| Crystal | Symmetry | Method | Splitting of the top two valence bands [eV] |
|---|---|---|---|
| Bi1 Pb2 Se4 Tl1 | P2/m, monoclinic | ML-r2SCAN+rVV10 | 0.898 |
| I1 Li3 Se1 | R3, rhombohedral | ML-r2SCAN | 0.007 |
| K2 Li2 O7 P2 | C2/c, monoclinic | ML-r2SCAN | 0.002 |
| Cl2 Mg1 O6 | C2/c, monoclinic | ML-r2SCAN+rVV10 | 0.008 |
| Sc2Ge2O7 | C2/m | ML-r2SCAN | 0.030 |
| C7H6O2Hf5 | P2_1, monoclinic | ML-r2SCAN+rVV10 | 0.017 |
| H28 I6 N21 O3 | P1, triclinic | ML-r2SCAN+rVV10 | 0.465 |
| C11H8Cl4N3OAt | P-1, triclinic | ML-r2SCAN+rVV10 | 0.050 |